Estimates, from a fitted model

For each compound: ML-estimated Knoop hardness [HV]; ML-estimated volume per atom [Å³]; ML-estimated bulk modulus [GPa]
Sr₃Ga₂N₄ = 747 16.0 100
Cu₀.₀₀₉Pt₀.₀₂₁As₁.₉₄Te₂.₉₄ = 145 28 33
LaMgFe₂Sn₇ = 371 22 73
Sc₂TiO₄F₂ = 712 11.8 120
K₂MgC = 124 31 18
TePd₂ = 250 17.8 130
AlSn₂Sb₃Se₈ (C2/m, No. 12) = 124 27 35
Pd(BrO₃)₂ = 239 15.0 20
HfTiP = 1002 16.3 150
Fe₃O₂ = 616 10.6 140
Eu₂CuS₃ = 261 22 68
Na₃Nb₆N₁₁ = 1035 12.4 150
Bi₂Te₂Se₂Pb = 67 31 44
Nb3Ga0.1Al0.9 = 785 17.4 180
niobium hemicarbide = 993 13.9 240
Ga₂.₇₁Si₁.₂₉ = 509 19.2 69
Ti10Ge7 = 993 16.1 140
MgGe₆BCu₃ = 684 15.9 100
Sb₃Sn₁₃ = 85 28 47
ZrPdY = 359 23 90
Ge₄C = 1033 17.8 100
B1.1Rh0.92S0.08 = 1596 10.1 250
Sc₀.₉Ta₀.₁B₂ = 1994 10.0 210
Re3Ge = 1021 14.5 300
NdMgAsO = 640 19.2 80
MgSiN2Yb0.019Bi0.001O0.03 = 1698 10.7 180
Ni0.85Ge0.15 = 362 11.2 190
GaAg₃Sb₂ = 190 21 66
Nb₀.₅Mn₂.₅ = 735 13.3 130
LaGa₁.₆₅Ge₀.₃₅ = 420 24 73
ReBr₂ = 161 27 20
ScPt₂ = 653 16.6 200